Estimates, from a fitted model

# ML-estimated Debye temperature θ_D [kelvin]; ML-estimated thermal conductivity [W m⁻¹ K⁻¹]
Im3̄m PtVNbTaZr 270 12
I4/mcm Mo5Si1.23P1.77 430 14
DyB₂Pt₃ 310 19
La₀.₉₆Ce₀.₀₄NiBN 400 17
SrNiBi₂ intermetallic 180 11
WNiVHfTa 270 13
NaBi2 120 23
CeAs2 280 2.2
Im3̄m VNbZrHfDy 190 12
PtRh3 420 120
lithium persulfide (LiS) 400 2.5
LaCu0.396Al2Pd0.004 350 14
BaHfTiO5 430 2.1
Cs₅Ho₃Br₁₄ (cesium holmium bromide) 130 0.48
Mn₁.₈₄Co₀.₁₆PrGa intermetallic 280 1.9
CoRuMnP 380 9